Estimates for ideal, clean interfaces

formula, theory, remark, work of separation per unit area [J m⁻²]
hexagonal Ru(10-10)/tetragonal Nb5Se4(100), ML-estimated r2SCAN+rVV10, -, 2.65
Im-3m Cr(110) on Fd-3m Si(100), ML-estimated r2SCAN+rVV10, this method failed a lab check: work of separation, 3.06
cubic ScS(100)/hexagonal Ta5N6(10-10), ML-estimated r2SCAN+rVV10, -, 3.14
orthorhombic Pb3O4(100)/cubic SrTiO3(110), ML-estimated r2SCAN+rVV10, -, 1.18